# ML estimates for known or invented materials

ML-r2SCAN meta-GGA run on Y3Ga4Ge2 (C2/m) finished: predicted Eg = 0.0 eV
ML-r2SCAN meta-GGA run on Hf2TiBe12N12 (C2/m) finished: predicted Eg = 1.6 eV
ML-r2SCAN meta-GGA run on PdSn2O6 (P-1) finished: predicted Eg = 1.5 eV
ML-r2SCAN meta-GGA run on Er2Ir2In (Immm) (remark: 4f levels left out) finished: predicted Eg = 0.0 eV